Properties predicted by machine learning for possibly hypothetical materials

| formula | method | remark | result |
|---|---|---|---|
| amorphous germanium phosphorus oxynitride (P/(Ge+P) = 0.36, N/(N+O) = 0.36) | ML-DFT (r2SCAN) | a learned potential made the glass | predicted bandgap energy with band tails included 2.85 eV |
| amorphous lanthanum germanium scandium oxynitride (Ge/(La+Ge+Sc) = 0.42, Sc/(La+Ge+Sc) = 0.09, N/(N+O) = 0.35) | ML-hybrid DFT (HSE06) | a learned potential made the glass | predicted bandgap energy with band tails included 3.69 eV |
| amorphous Si95Ta5 oxide | ML-DFT (r2SCAN) | a learned potential made the glass | predicted bandgap energy with band tails included 4.92 eV |
| amorphous Sb12Si14Se65S9 | ML-hybrid DFT (HSE06) | a learned potential made the glass | predicted gap without tail states 2.19 eV |